Machine-learning estimates, not calculations

Q: What does surrogate r2SCAN+rVV10 give for TaNi2(001) [I4/mmm] grown on Mo2GaC(0001) [P63/mmc]?
A: The work of separation per unit area is 5.24 J m-2.

Q: What does surrogate r2SCAN+rVV10 give for BaAg5(11-21) [P6/mmm] grown on HfC(100) [Fm-3m]?
A: The work of separation per unit area is 1.51 J m-2.

Task: estimate the surrogate r2SCAN+rVV10 result for Ti3AlN(100) [Pm-3m] grown on Ac(111) [Fm-3m].
Answer: work of separation per unit area 1.99 J m-2

Q: What does surrogate r2SCAN+rVV10 give for K2HgO2(001) [I4/mmm] grown on CsH(100) [Fm-3m]?
A: The work of separation per unit area is 0.24 J m-2.

Task: estimate the surrogate r2SCAN+rVV10 result for I4/mmm NbGa3(001) on Fm-3m NaCl(110) (remark: this method failed a lab check: work of separation).
Answer: work of separation per unit area 0.61 J m-2

Task: estimate the surrogate r2SCAN+rVV10 result for RbLaSe2(10-14) [R-3m] grown on CoSb3(110) [Im-3].
Answer: work of separation per unit area 0.77 J m-2

Q: What does surrogate r2SCAN+rVV10 give for RbSmO2(10-14) [R-3m] grown on AlGaN2(010) [Pmc21] [wurtzite (10-10)]?
A: The work of separation per unit area is 1.17 J m-2.

Q: What does surrogate r2SCAN+rVV10 give for BeO(11-20) [P63mc] grown on Cu2O(110) [Pn-3m]?
A: The work of separation per unit area is 0.94 J m-2.

Task: estimate the surrogate r2SCAN+rVV10 result for Fd-3m LaRu2(110) on I4/mmm VNi3(001).
Answer: work of separation per unit area 4.47 J m-2

Q: What does surrogate r2SCAN+rVV10 give for CuAu3(100) [Pm-3m] grown on ZrPtGe(101) [Pnma]?
A: The work of separation per unit area is 3.02 J m-2.

Q: What does surrogate r2SCAN+rVV10 give for Mg2Ge(110) [Fm-3m] grown on La2Zr2O7(110) [Fd-3m]?
A: The work of separation per unit area is 0.8 J m-2.

Task: estimate the surrogate r2SCAN+rVV10 result for P63/mmc Ru(0001) on Cmcm NbB(001).
Answer: work of separation per unit area 4.93 J m-2

Q: What does surrogate r2SCAN+rVV10 give for PtSi(100) [Pnma] grown on Na(100) [Im-3m]?
A: The work of separation per unit area is 1.67 J m-2.

Q: What does surrogate r2SCAN+rVV10 give for Pm-3m ScPt(110) on Fm-3m Na2Se(111) (remark: this method failed a lab check: work of separation)?
A: The work of separation per unit area is 0.53 J m-2.

Q: What does surrogate r2SCAN+rVV10 give for Ru(0001) [P63/mmc] grown on TiSi2(021) [Cmcm]?
A: The work of separation per unit area is 4.28 J m-2.

Task: estimate the surrogate r2SCAN+rVV10 result for La(111) deposited on TiSi2(111) (C54 type) (remark: this method has passed no lab check, and failed one on pairs that react).
Answer: interface separation energy 2.62 J m-2

Task: estimate the surrogate r2SCAN+rVV10 result for V2B3(010) [Cmcm] grown on ZrMo2(110) [Fd-3m].
Answer: work of separation per unit area 4.9 J m-2

Q: What does surrogate r2SCAN+rVV10 give for InTe(111) [Fm-3m] grown on NbC(100) [Fm-3m]?
A: The work of separation per unit area is 0.92 J m-2.

Q: What does surrogate r2SCAN+rVV10 give for Mo2C(010) [Pbcn] grown on Co(111) [Fm-3m]?
A: The work of separation per unit area is 4.44 J m-2.

Task: estimate the surrogate r2SCAN+rVV10 result for Sn(100) [I41/amd] grown on Na2PtO2(001) [Immm] (remark: this method failed a lab check: work of separation).
Answer: work of separation per unit area 0.46 J m-2

Q: What does surrogate r2SCAN+rVV10 give for GaF3(01-12) [R-3c] grown on BeSiN2(010) [Pna21]?
A: The work of separation per unit area is 1.58 J m-2.

Task: estimate the surrogate r2SCAN+rVV10 result for Pnma NiGe(001) on P63/mmc TiSe(10-10).
Answer: work of separation per unit area 1.11 J m-2

Q: What does surrogate r2SCAN+rVV10 give for CuAl(11-2) [C2/m] grown on V2B3(010) [Cmcm]?
A: The work of separation per unit area is 3.88 J m-2.

Task: estimate the surrogate r2SCAN+rVV10 result for PtGe2(110) [Pnnm] grown on InVO4(010) [Cmcm] (remark: this method failed a lab check: work of separation).
Answer: work of separation per unit area 1.03 J m-2